Compound & Functional & Remark & Work of separation [J m-2] \\
\hline
hexagonal InGaO$_{3}$ (11$\bar{2}$0) on hexagonal beryllium oxide (10$\bar{1}$0) & ML-r²SCAN+rVV10 & this method failed a lab check & 1.3 \\
monoclinic gallium oxide (100) on cubic gallium antimonide (110) & ML-r²SCAN+rVV10 & this method failed a lab check & 0.3 \\
Fm-3m TiN(100) on P-4m2 AlInAs2(100) [zincblende (110)] & ML-r²SCAN+rVV10 & this method failed a lab check & 0.8 \\
hexagonal boron nitride (0001) on hexagonal tungsten carbide (10$\bar{1}$0) & ML-r²SCAN+rVV10 & this method failed a lab check & 0.4 \\
hexagonal InGaO$_{3}$ (0001) on anti-Ruddlesden–Popper Ca$_{4}$Bi$_{2}$O (001) & ML-r²SCAN+rVV10 & this method failed a lab check & 1.2 \\
cubic vanadium dihydride (111) on orthorhombic barium metaniobate (010) & ML-r²SCAN+rVV10 & this method failed a lab check & 0.7 \\
tetragonal Zr$_{3}$Si (100) on fluorite-type PtIn$_{2}$ (111) & ML-r²SCAN+rVV10 & this method failed a lab check & 2.7 \\
Fm-3m TiN(100) on Pnma GeS(100), fit 2 & ML-r²SCAN+rVV10 & this method failed a lab check & 0.7 \\
hexagonal lanthanum (0001) on cubic barium telluride (100) & ML-r²SCAN+rVV10 & this method failed a lab check & 0.8 \\
C2/c PrNbO4(010) on C2/c BiTaO4(010) & ML-r²SCAN+rVV10 & this method failed a lab check & 1.4 \\
cubic YbHg (110) on orthorhombic nickel monosilicide (001) & ML-r²SCAN+rVV10 & this method failed a lab check & 2.6 \\
cubic scandium monosulfide (100) on kesterite CZTS (100) & ML-r²SCAN+rVV10 & this method failed a lab check & 1.2 \\
orthorhombic thorium disulfide (001) on cubic titanium nitride (100) & ML-r²SCAN+rVV10 & this method failed a lab check & 1.0 \\
tetragonal tin (100) on tetragonal Ba$_{2}$ZrO$_{4}$ (001) & ML-r²SCAN+rVV10 & this method failed a lab check & 0.7 \\
cubic silicon (111) on trigonal erbium oxyselenide (0001) & ML-r²SCAN+rVV10 & this method failed a lab check & 1.5 \\
skutterudite iridium triarsenide (110) on rhombohedral Ba$_{2}$NF (10$\bar{1}$4) & ML-r²SCAN+rVV10 & this method failed a lab check & 1.5 \\
orthorhombic arsenic pentoxide (100) on cubic germanium (110), fit 3 & ML-r²SCAN+rVV10 & this method failed a lab check & 1.9 \\
Fm-3m Pt(100) on P41212 SiO2(101) & ML-r²SCAN+rVV10 & this method failed a lab check & 2.2 \\
cubic indium antimonide (110) on tetragonal copper aluminum diselenide (110), fit 2 & ML-r²SCAN+rVV10 & this method failed a lab check & 0.4 \\
α-Pt$_{2}$Si (112) on orthorhombic strontium hydride (100) & ML-r²SCAN+rVV10 & this method failed a lab check & 1.9 \\
fcc platinum (111) on bcc tungsten (111) & ML-r²SCAN+rVV10 & this method failed a lab check & 5.4 \\
orthorhombic barium metaniobate (021) on cubic silicon (100), fit 2 & ML-r²SCAN+rVV10 & this method failed a lab check & 1.2 \\
Fm-3m Cu(100) on I41md TaP(001), fit 2 & ML-r²SCAN+rVV10 & this method failed a lab check & 4.1 \\
bcc lithium (110) on trigonal silica (01$\bar{1}$1) & ML-r²SCAN+rVV10 & this method failed a lab check & 2.3 \\
tantalum nitride (10$\bar{1}$0) (P$\bar{6}$m2) on tetragonal lead chlorofluoride (001) & ML-r²SCAN+rVV10 & this method failed a lab check & 0.3 \\
Fm-3m Pt(100) on C2/m Pt3Si(10-1) & ML-r²SCAN+rVV10 & this method failed a lab check & 4.1 \\
P63/mmc MnAs(10-10) on R3m InSe(0001) & ML-r²SCAN+rVV10 & this method failed a lab check & 0.2 \\
tetragonal molybdenum disilicide (101) on cubic MgRh$_{2}$O$_{4}$ (100) & ML-r²SCAN+rVV10 & this method failed a lab check & 3.8 \\
MoSi2-type TaNi$_{2}$ (112) on pyrochlore lanthanum zirconate (110) & ML-r²SCAN+rVV10 & this method failed a lab check & 1.7 \\
rhombohedral indium fluoride (01$\bar{1}$2) on sulvanite-type copper vanadium selenide (100) & ML-r²SCAN+rVV10 & this method failed a lab check & 0.5 \\
rhombohedral aluminum fluoride (10$\bar{1}$4) on orthorhombic Ti$_{9}$Se$_{2}$ (100) & ML-r²SCAN+rVV10 & this method failed a lab check & 1.7 \\
tetragonal BaZrN$_{2}$ (001) on hexagonal zinc oxide (10$\bar{1}$0) & ML-r²SCAN+rVV10 & this method failed a lab check & 1.6 \\